Estimated by a model fitted to DFT

Crystal; Case; Theory; Remark; (0/1-) CTL above the VBM [eV]
CuAu-type InGaAs2; lithium–yttrium complex (Li_{In}–Y_{In}), alloy in an ordered configuration; estimated HSE06; shallow levels aren't counted; 0.06